Output of a DFT surrogate for known or invented materials.

Formula	Theory	Remark	Work of separation [J m⁻²]
Zn(0001) on ScN(001) (rock salt structure)	ML-r2SCAN+rVV10	this method failed a lab check	1.06
CuPd(110) on Ru-ended RuSi(111) (caesium chloride structure)	ML-r2SCAN+rVV10	this method failed a lab check	3.47
RuAl(110) coating on NaTaO₃(120)	ML-r2SCAN+rVV10	this method failed a lab check	1.06
Zn(0001) on CaSnO3(001) (orthorhombic perovskite structure)	ML-r2SCAN+rVV10	this method failed a lab check	0.90
Bi(0001) coating on B-terminated MgB₂(0001)	ML-r2SCAN+rVV10	this method failed a lab check	1.32
Sc(0001) coating on AlPO₄(101̄2)	ML-r2SCAN+rVV10	this method failed a lab check	1.97
Rh(001) on MgF2(100) (rutile structure)	ML-r2SCAN+rVV10	this method failed a lab check	0.51
Bi(0001) coating on CaSnO₃(001)	ML-r2SCAN+rVV10	this method failed a lab check	0.46
Ga(010) coating on Ti-terminated Ti₂SnC(0001)	ML-r2SCAN+rVV10	this method failed a lab check	3.69
Pb(111) coating on YAlO₃(100)	ML-r2SCAN+rVV10	this method failed a lab check	0.59
Ce(111) coating on BaO(001)	ML-r2SCAN+rVV10	this method failed a lab check	1.01
Ag(001) coating on GaN(112̄0)	ML-r2SCAN+rVV10	this method failed a lab check	1.23
Au(001) on LaInO3(100) (orthorhombic perovskite structure)	ML-r2SCAN+rVV10	this method failed a lab check	1.07
Pt(111) coating on Mo₂C(110)	ML-r2SCAN+rVV10	this method failed a lab check	4.53
Ru(0001) coating on Mo-terminated MoB₂(0001)	ML-r2SCAN+rVV10	this method failed a lab check	5.71
Sn(100) coating on VN(001)	ML-r2SCAN+rVV10	this method failed a lab check	0.95